# Estimates from a network trained on simulations for possibly hypothetical materials (not first-principles results)

At the ML-r2SCAN with HSE06 band edges level, selenium substituting for arsenic in BaCdZnAs2 (barium cadmium zinc arsenide) (No. 67) (remark: further charges may be stable) shows a transition level above valence band (+1/0) of 0.77 eV.
At the ML-r2SCAN with HSE06 band edges level, osmium substituting for niobium in Ca2LaNbO6 (calcium lanthanum niobium oxide) (No. 7) (remark: further charges may be stable) shows a transition level above valence band (+1/0) of 2.26 eV.
At the ML-r2SCAN with HSE06 band edges level, interstitial oxygen in Bi2Si2O7 (No. 12) (remark: further charges may be stable) shows a transition level above valence band (+1/0) of 0.25 eV.
According to ML-HSE, chromium substituting for tantalum in Sr2RhTaO6 (strontium rhodium tantalum oxide) (No. 87) (remark: further charges may be stable) has a transition level above valence band (+1/0) of 0.23 eV.
At the ML-r2SCAN+rVV10 with HSE06 band edges level, Cr vacancy in Ba2CrS4 (P21/m) (remark: further charges may be stable) shows a transition level above valence band (+1/0) of 0.72 eV.
According to ML-HSE, lanthanum substituting for sulfur in N6S5 (No. 15) (remark: further charges may be stable) has a transition level above valence band (+1/0) of 1.29 eV.
According to ML-r2SCAN+rVV10 with HSE06 band edges, Sb on Bi's site in Cs4BiSb3 (P2/c) (remark: further charges may be stable) has a transition level above valence band (+1/0) of 0.10 eV.
At the ML-HSE level, interstitial oxygen in columbite-type NiNb2O6 (remark: further charges may be stable) shows a transition level above valence band (+1/0) of 1.25 eV.
According to ML-DD-RSH-CAM, In on Mg's site in CdMg2As2 (P-3m1) (remark: further charges may be stable) has a transition level above valence band (+1/0) of 1.10 eV.
At the ML-r2SCAN with HSE06 band edges level, silicon on the sulfur site in MgZn4Cu2SiS8 (No. 2) (remark: further charges may be stable) shows a transition level above valence band (+1/0) of 0.71 eV.
According to ML-r2SCAN with HSE06 band edges, cerium substituting for indium in InGaN2 (indium gallium nitride) (No. 122) (remark: further charges may be stable) has a transition level above valence band (+1/0) of 1.31 eV.
According to ML-r2SCAN with HSE06 band edges, Cl on O's site in Cd5OS4 (I-4m2) (remark: further charges may be stable) has a transition level above valence band (+1/0) of 1.72 eV.
According to ML-r2SCAN with HSE06 band edges, C on N's site in LiSrCaMg2AlN4 (C2/m) (remark: further charges may be stable) has a transition level above valence band (+1/0) of 0.62 eV.
At the ML-r2SCAN with HSE06 band edges level, hydrogen in an interstitial position in Pb2ZrTiO6 (lead zirconium titanium oxide) (No. 99) (remark: further charges may be stable) shows a transition level above valence band (+1/0) of 2.92 eV.
According to ML-r2SCAN with HSE06 band edges, interstitial oxygen in K3Sr2RuO6 (potassium strontium ruthenium oxide) (No. 12) (remark: further charges may be stable) has a transition level above valence band (+1/0) of 0.83 eV.
According to ML-HSE, chlorine substituting for oxygen in AlSiO3 (No. 162) (remark: further charges may be stable) has a transition level above valence band (+1/0) of 4.58 eV.
At the ML-HSE level, fluorine substituting for oxygen in K3VO3S (No. 11) (remark: further charges may be stable) shows a transition level above valence band (+1/0) of 2.13 eV.
At the ML-HSE level, nitrogen substituting for oxygen in α-ZrW2O8 (remark: further charges may be stable) shows a transition level above valence band (+1/0) of 1.59 eV.
At the ML-r2SCAN with HSE06 band edges level, lanthanum substituting for calcium in intermetallic SrCaSn (No. 62) (remark: further charges may be stable) shows a transition level above valence band (+1/0) of 0.64 eV.
At the ML-DD-RSH-CAM level, aluminum substituting for zinc in Rb2ZnH4 (rubidium zinc hydride) (No. 62) (remark: further charges may be stable) shows a transition level above valence band (+1/0) of 5.28 eV.
At the ML-DD-RSH-CAM level, Al on Zn's site in Zn3BeO4 (Pmn21) (remark: further charges may be stable) shows a transition level above valence band (+1/0) of 5.04 eV.
At the ML-r2SCAN with HSE06 band edges level, hydrogen in an interstitial position in CaSr4Au2O8 (calcium strontium gold oxide) (No. 139) (remark: further charges may be stable) shows a transition level above valence band (+1/0) of 2.08 eV.
At the ML-HSE level, a selenium monovacancy in Sc2SiSe5 (No. 44) (remark: further charges may be stable) shows a transition level above valence band (+1/0) of 1.37 eV.
According to ML-r2SCAN with HSE06 band edges, interstitial sulfur in KNb3S8 (potassium niobium sulfide) (No. 63) (remark: further charges may be stable) has a transition level above valence band (+1/0) of 0.38 eV.